Machine-learning estimates, not calculations

1. Zr2Se(010) (Pnnm) on TiTe2(0001) (P-3m1): estimated r2SCAN+rVV10 work of separation 1.55 J/m²
2. CdSnP2(110) (I-42d) on KSmS2(10-14) (R-3m): estimated r2SCAN+rVV10 work of separation 0.55 J/m²
3. MoSi2(001) (I4/mmm) on Mg(10-11) (P63/mmc): estimated r2SCAN+rVV10 work of separation 2.04 J/m²
4. Pm-3n Nb3Au(100) on P63/mmc Co(0001): estimated r2SCAN+rVV10 work of separation 3.97 J/m²
5. PbTi3O7(001) (P21/m) on Sm2O2S(0001) (P-3m1): estimated r2SCAN+rVV10 work of separation 1.86 J/m²
6. CuAl(11-2) (C2/m) on VTc(100) (Pm-3m): estimated r2SCAN+rVV10 work of separation 4.32 J/m²
7. Sr(10-10) (P63/mmc) on Al2O3(0001) (R-3c): estimated r2SCAN+rVV10 (remark: this method failed a lab check: work of separation) work of separation 1.86 J/m²
8. ThNi2(10-11) (P6/mmm) on Hf2S(0001) (P63/mmc): estimated r2SCAN+rVV10 work of separation 3.58 J/m²
9. Sc2Te3(001) (Fddd) on BaBiO3(10-1) (C2/m): estimated r2SCAN+rVV10 work of separation 1.25 J/m²
10. I-43d Cu15Si4(100) on Cmcm InI(010): estimated r2SCAN+rVV10 (remark: this method failed a lab check: work of separation) work of separation 0.99 J/m²
11. Hf2Ge(112) (I4/mcm) on Li(100) (Im-3m): estimated r2SCAN+rVV10 work of separation 1.88 J/m²
12. Ni(111) (Fm-3m) on YOF(01-12) (R-3m): estimated r2SCAN+rVV10 (remark: this method failed a lab check: work of separation) work of separation 1.15 J/m²
13. MoP(10-10) (P-6m2) on HoHg(111) (Pm-3m): estimated r2SCAN+rVV10 work of separation 2.74 J/m²
14. ScRh3(100) (Pm-3m) on CoGa3(001) (P42/mnm): estimated r2SCAN+rVV10 work of separation 4.89 J/m²
15. Ta(110) (Im-3m) on ZnCr2O4(110) (Fd-3m): estimated r2SCAN+rVV10 (remark: this method failed a lab check: work of separation) work of separation 3.2 J/m²
16. Nb3S4(10-10) (P63/m) on CsAu(110) (Pm-3m): estimated r2SCAN+rVV10 (remark: this method failed a lab check: work of separation) work of separation 1.32 J/m²
17. VTc(110) (Pm-3m) on PdTe2(0001) (P-3m1): estimated r2SCAN+rVV10 work of separation 2.44 J/m²
18. P-3m1 Ta2C(0001) on F-43m GaP(110): estimated r2SCAN+rVV10 (remark: this method failed a lab check: work of separation) work of separation 3.28 J/m²
19. Fd-3m NdMg2(100) on P-6m2 NbN(10-12): estimated r2SCAN+rVV10 work of separation 3.62 J/m²
20. In(101) (I4/mmm) on CaCd2P2(10-11) (P-3m1): estimated r2SCAN+rVV10 (remark: this method failed a lab check: work of separation) work of separation 0.74 J/m²
21. Ca4Bi2O(001) (I4/mmm) on Sn2S3(001) (Pnma): estimated r2SCAN+rVV10 work of separation 0.55 J/m²
22. InGaN2(010) (Pmc21) [wurtzite (10-10)] on Bi2O2Se(103) (I4/mmm): estimated r2SCAN+rVV10 work of separation 1.26 J/m²
23. Ru(10-10) (P63/mmc) on LiH(100) (Fm-3m): estimated r2SCAN+rVV10 (remark: this method failed a lab check: work of separation) work of separation 2.01 J/m²
24. CsN3(110) (I4/mcm) on CuBSe2(103) (I-42d): estimated r2SCAN+rVV10 work of separation 0.22 J/m²